NaAuSe in Cm | ML-r2SCAN shifted to the HSE06 gap | RI at 589 nm 2.62
Zn2In3TiS8 in P42/mmc | ML-r2SCAN shifted to the HSE06 gap | estimated absorption edge offset above E_g 0.309 eV
Ho₃SbO₃ in C2/m, #12 | ML-DFT-r2SCAN | ω_LO,max 584 cm⁻¹
TaNbInC in R3m, #160 | ML-DFT-r2SCAN | interband ε_2 at 1.25 eV 21.4
MoRh₄Ir₃ in I4/mmm, #139 | ML-DFT-r2SCAN | ρλ product along the least favorable axis 9.2 ×10⁻¹⁶ Ω m²
La₂Co₂N₇ in I4̄, #82 | ML-r2SCAN+U | maximum spin moment within an atomic sphere 1.52 Bohr magnetons
Ti₃IrGa₅ in P6̄2m, #189 | ML-DFT-r2SCAN | optical reflectivity R at 633 nm 53.0 %
Ba₃SrCo₂Au₆ in Ima2, #46 | ML-DFT-r2SCAN | interband ε_2 at 5 eV 5.08